1. Y2PbCS2 [P-3m1], (01-12) surface: ML-r2SCAN meta-GGA ionization potential (IP) 4.00 eV